ML estimates for known or invented materials (not simulated directly).

When Co(0001) on C(001) (diamond structure) is calculated with ML-r2SCAN+rVV10 with HSE06 band edges, the n-type Schottky barrier is 4.37 eV.
We ran ML-r2SCAN+rVV10 with HSE06 band edges on the Ti(0001)/PbO(001) interface and found that its n-type Schottky barrier is 0.46 eV.